Output of a DFT surrogate for real and hypothetical materials (not simulated directly):

[ML-r2SCAN+rVV10 with HSE06 band edges] strontium metaantimonate (11-20)/indium phosphide (100) heterointerface: valence band discontinuity ΔEv (positive if higher in SrSb2O6) = -3.10 eV
[ML-r2SCAN+rVV10, quasi-harmonic to first order] KSi10B49C in P63/mmc: r2SCAN-calculated average linear thermal expansivity at room temperature = 3.0 10⁻⁶/K